| compound | space group | theory | result |
|---|---|---|---|
| Na$_{8}$SbNb$_{7}$O$_{24}$ | R3 | ML-r2SCAN | effective longitudinal optical phonon frequency 76.0 meV |
| Sr$_{2}$CoPaO$_{6}$ | P2$_{1}$/c | ML-r2SCAN+U | predicted minimum direct band gap 2.14 eV |
| La4VFe3Ge4B4 | P6/mmm | ML-r2SCAN | net magnetization 0.001 T |
| Ra$_{3}$Ni$_{2}$Bi$_{4}$ | C2/m | ML-r2SCAN+rVV10 | ε$_{2}$^inter(1 eV) 18.4 |
| GdHfCrMo$_{13}$P$_{10}$ | P$\bar{6}$m2 | ML-r2SCAN | imaginary part of the dielectric constant at a wavelength of 633 nm 24.6 |
| Y$_{7}$Co$_{2}$CuGe$_{4}$ | R$\bar{3}$m | ML-r2SCAN | ε$_{2}$^inter(1.25 eV) 22.7 |
| CuVF$_{4}$ | P$\bar{1}$ | ML-r2SCAN+U | net magnetization 0.305 T |
| RuBe$_{2}$C$_{2}$ | P$\bar{4}$2$_{1}$m | ML-r2SCAN | D(E$_{F}$) 0.202 per eV per atom |